1. CdSe (000-1)/YSb interface: ML-r2SCAN interface energy -0.94 J/m²
2. diamond (001)/NiSi interface: ML-r2SCAN interface energy 3.90 J/m²
3. AlN (10-10)/AuSn interface: ML-r2SCAN interface energy 1.89 J/m²
4. MgAg on 6H-SiC(0001): ML-r2SCAN interface energy 1.84 J/m²
5. CdSe (000-1)/ErH2 interface: ML-r2SCAN interface energy -1.17 J/m²
6. GaAs (110)/Ni2B interface: ML-r2SCAN interface energy 1.30 J/m²
7. ScPt3 on InGaP2(110): ML-r2SCAN interface energy 0.30 J/m²
8. Ga2AsSb (001)/YIr interface: ML-r2SCAN interface energy -0.24 J/m²
9. diamond (110)/TiGa3 interface: ML-r2SCAN interface energy 3.47 J/m²
10. 3C-SiC (110)/TiAl2 interface: ML-r2SCAN interface energy 2.22 J/m²
11. ZnTe (110)/YRh2 interface: ML-r2SCAN interface energy 0.15 J/m²
12. BAs (001)/RuO2 interface: ML-r2SCAN interface energy -2.46 J/m²
13. Ru2Si on InAlAs2(001): ML-r2SCAN interface energy 1.11 J/m²
14. 4H-SiC (000-1)/Rh interface: ML-r2SCAN interface energy -0.51 J/m²
15. ScRh3 on AlSb(001): ML-r2SCAN interface energy -0.30 J/m²
16. ErSb on InP(110): ML-r2SCAN interface energy -0.04 J/m²
17. ZnO (0001)/NbPd3 interface: ML-r2SCAN interface energy 0.75 J/m²
18. InAs (110)/PtGa2 interface: ML-r2SCAN interface energy 0.72 J/m²
19. ZrRu2 on CdTe(110): ML-r2SCAN interface energy 0.69 J/m²
20. CdTe (001)/ZrNi interface: ML-r2SCAN interface energy 0.23 J/m²
21. InAlAs2 (001)/BeCu interface: ML-r2SCAN interface energy 1.26 J/m²
22. CdS (000-1)/Tl interface: ML-r2SCAN interface energy 0.12 J/m²
23. GaAs (001)/VPt2 interface: ML-r2SCAN interface energy 0.90 J/m²
24. 4H-SiC (000-1)/ScRh interface: ML-r2SCAN interface energy 1.70 J/m²
25. InAs (001)/Mo2B interface: ML-r2SCAN interface energy 1.52 J/m²
26. RhBi on Si(001), with segregated Sb: ML-r2SCAN interface energy -0.30 J/m²
27. AlP (001)/ZrN interface: ML-r2SCAN interface energy 1.46 J/m²
28. Ca5Ge3 on BAs(001): ML-r2SCAN interface energy -0.33 J/m²
29. Ge (001)/ZrGa interface: ML-r2SCAN interface energy 0.16 J/m²
30. CdS (0001)/TiCu2Al interface: ML-r2SCAN interface energy 0.00 J/m²
31. MgB2 on AlGaAs2(110): ML-r2SCAN interface energy 0.86 J/m²
32. ScIr2 on GaN(000-1): ML-r2SCAN interface energy 0.88 J/m²